Estimated by a model fitted to DFT

ML-predicted r2SCAN+rVV10 run on HfTe2(0001) [P-3m1]/Bi(01-12) [R-3m] stack finished: ideal work of separation (W_sep) = 0.3 J/m²
ML-predicted r2SCAN+rVV10 run on P63/mmc Re(10-10) on P213 CoSi(111) finished: ideal work of separation (W_sep) = 4.63 J/m²
ML-predicted r2SCAN+rVV10 run on Ti5Si3(10-10) [P63/mcm]/TbMg(110) [Pm-3m] stack finished: ideal work of separation (W_sep) = 2.68 J/m²
ML-predicted r2SCAN+rVV10 run on Fm-3m Rh2P(111) on P-3m1 La2O3(0001) (remark: this method failed a lab check: work of separation) finished: ideal work of separation (W_sep) = 1.4 J/m²
ML-predicted r2SCAN+rVV10 run on Zr(10-10) [P63/mmc]/TiIr3(100) [Pm-3m] stack finished: ideal work of separation (W_sep) = 5.95 J/m²
ML-predicted r2SCAN+rVV10 run on Cr(110) [Im-3m]/SiO2(001) [I-42d] stack (remark: this method failed a lab check: work of separation) finished: ideal work of separation (W_sep) = 2.61 J/m²
ML-predicted r2SCAN+rVV10 run on ZnAl2O4(100) [Fd-3m]/ZrO2(001) [P42/nmc] stack finished: ideal work of separation (W_sep) = 2.67 J/m²
ML-predicted r2SCAN+rVV10 run on SrPd2(111) [Fd-3m]/YSi2(001) [I41/amd] stack finished: ideal work of separation (W_sep) = 2.37 J/m²
ML-predicted r2SCAN+rVV10 run on Zn(0001) on TiN(001) (rock salt structure) (remark: this method has passed no lab check, and failed one on pairs that react) finished: separation work = 1.12 J/m²
ML-predicted r2SCAN+rVV10 run on CoPt(100) [P4/mmm]/Ru2B3(10-10) [P63/mmc] stack finished: ideal work of separation (W_sep) = 4.04 J/m²
ML-predicted r2SCAN+rVV10 run on FeAl3Si2(001) [Pbcn]/RuSe2(100) [Pa-3] stack (remark: this method failed a lab check: work of separation) finished: ideal work of separation (W_sep) = 2.23 J/m²
ML-predicted r2SCAN+rVV10 run on Co2FeAl(111) [Fm-3m]/NbP(101) [I41md] stack finished: ideal work of separation (W_sep) = 4 J/m²
ML-predicted r2SCAN+rVV10 run on Mo3B2(100) [P4/mbm]/GaAs(110) [F-43m] stack (remark: this method failed a lab check: work of separation) finished: ideal work of separation (W_sep) = 2.37 J/m²
ML-predicted r2SCAN+rVV10 run on LiZn(111) [Fd-3m]/YZn(111) [Pm-3m] stack finished: ideal work of separation (W_sep) = 1.79 J/m²
ML-predicted r2SCAN+rVV10 run on Ir2Si(100) [Pnma]/Cu(100) [Fm-3m] stack finished: ideal work of separation (W_sep) = 3.64 J/m²
ML-predicted r2SCAN+rVV10 run on La2O2Se(0001) [P-3m1]/Li2O(111) [Fm-3m] stack finished: ideal work of separation (W_sep) = 0.54 J/m²
ML-predicted r2SCAN+rVV10 run on Ti2Se(110) [Pnnm]/Ir(110) [Fm-3m] stack finished: ideal work of separation (W_sep) = 5.51 J/m²
ML-predicted r2SCAN+rVV10 run on Nb3B2(100) [P4/mbm]/Au(110) [Fm-3m] stack finished: ideal work of separation (W_sep) = 3.5 J/m²
ML-predicted r2SCAN+rVV10 run on TaAs(001) [I41md]/TiGe2(111) [Fddd] stack finished: ideal work of separation (W_sep) = 3.26 J/m²
ML-predicted r2SCAN+rVV10 run on interface between Be(0001) and B-terminated Ta2B(001) (remark: this method has passed no lab check, and failed one on pairs that react) finished: separation work = 3.86 J/m²
ML-predicted r2SCAN+rVV10 run on interface between Ca(001) and CaO(110) (remark: this method failed a lab check: a work of adhesion's change between two substrates) finished: separation work = 1.36 J/m²
ML-predicted r2SCAN+rVV10 run on F-43m LuNiSb(110) on I-42d CuGaSe2(101) finished: ideal work of separation (W_sep) = 1.45 J/m²
ML-predicted r2SCAN+rVV10 run on interface between V(110) and VSi-terminated V3Si(001) (remark: this method has passed no lab check, and failed one on pairs that react) finished: separation work = 5.18 J/m²
ML-predicted r2SCAN+rVV10 run on TiO2(100) [P42/mnm]/RbErS2(10-14) [R-3m] stack finished: ideal work of separation (W_sep) = 0.66 J/m²